Rough figures, taken from calculations and perturbed at random

The copper-nitrogen pair (Cu_i–N_O) in baddeleyite-type hafnium(IV) oxide was studied in approximate HSE06, where its transition level above valence band (+4/+2) equals 1.17 eV.
The vacancy-lithium pair (V_Ga–Li_Zn) in monoclinic indium gallium zinc oxide (P2/m) (ordered alloy phase) was studied in approximate HSE06 (remark: the host may rearrange around Li_Zn–v_Ga(-1); Li_Zn–v_Ga can rearrange into a lower defect; the host may rearrange around v_Ga(0); v_Ga can rearrange into a lower defect), where its binding energy (positive if they attract) (Li_Zn(-1) + v_Ga(0) → Li_Zn–v_Ga(-1)) equals 0.53 eV.
Interstitial lithium (Li_i) diffusion in cubic magnesium monoxide (Fm-3m) (rock-salt, charge state +1) was studied in approximate r2SCAN, where its migration barrier (in all three dimensions) equals 1.4 eV.
Within approximate HSE06, Si on Al's site next to Si on Al's site in theta-Al2O3 (C2/m) is found to have a transition level above valence band (0/-2) of 5.95 eV.